Compound & Theory & Remark & Total dielectric constant (electronic + ionic) \\
\hline
amorphous aluminum yttrium silicon hafnium oxide (Al$_{0.53}$Y$_{0.25}$Si$_{0.12}$Hf$_{0.1}$O$_{1.61}$) & ML-r²SCAN & a learned potential made the glass & 11 \\